Estimated by a model fitted to DFT

At the ML-r2SCAN+rVV10 level, Pm-3m Ni3Ge(111) on Fm-3m TiC(100) shows a work of separation W_sep of 2.83 J/m².